Machine-learning estimates, not calculations

Task: estimate the ML-predicted HSE06 result for a C_O substitution paired with Lu on the La site in hexagonal La2O3.
Answer: binding energy (positive if they attract) (C_O(+6) + Lu_La(0) → C_O–Lu_La(+6)) 0.62 eV

Task: estimate the ML-estimated HSE06 result for Fe on Ti's site next to Zn on Ti's site in anatase TiO2.
Answer: binding energy with pair and constituents neutral 0.48 eV

Task: estimate the surrogate HSE06 result for a nearest-neighbor pair of a Sc_Si substitution and a F_Si substitution in 4H-SiC.
Answer: binding energy with pair and constituents neutral 2.86 eV

Q: What does ML-estimated HSE06 give for In on Sc's site next to interstitial Cl in cubic Sc2O3 (Ia-3)?
A: The binding energy for In_Sc(0) + Cl_i(-1) → In_Sc–Cl_i(-1) is 0.3 eV.